Rough figures, taken from calculations and perturbed at random

Compound; Case; Functional; Remark; Result
wurtzite GaN; N interstitial adjacent to the N interstitial; approximate HSE06; -; +2/+1 charge-state transition energy above the VBM 1.56 eV
α-Al2O3; nearest-neighbour configuration of a vacancy left by a missing O atom and C occupying one Al site; approximate HSE06; "C_Al–v_O(-1) can rearrange into a lower defect; C_Al–v_O(-2) can rearrange into a lower defect; C_Al–v_O can rearrange into a lower defect"; transition level above valence band (-1/-2) 6.39 eV